Machine-learning estimates, not calculations

Compound & Space group & System & Method & E$_b$ (energy cost of separating the pair) for Fermi level at the host's own trapped hole's level [eV] \\
\hline
HfO$_2$ & No. 29 & titanium incorporated on the hafnium sublattice paired with interstitial vanadium & estimated HSE & 0.25 \\